Estimates, from a fitted model

# ML-estimated Debye temperature [kelvin]; ML-estimated enthalpy of formation from the elements [eV/atom]; ML-estimated shear modulus [GPa]; ML-estimated tensile modulus [GPa]; ML-estimated melting temperature [K]
Ge0.4Sn0.6O2 (P42/nmc): 593 -2.0 108 280 1775
Cs6Ag2Pd9Se13: 137 -0.69 9.7 26 1036
Ag0.88In0.12: 206 -0.03 27.4 77 1110
PrRhPb: 200 -0.73 32.5 90 1556
ZrFeB: 534 -0.59 108 270 1987
GeH2: 241 0.15 9.2 22 289
Ba0.2Ca0.8: 183 -0.04 7.5 18 984
OsGa3La: 273 -0.54 52 140 1537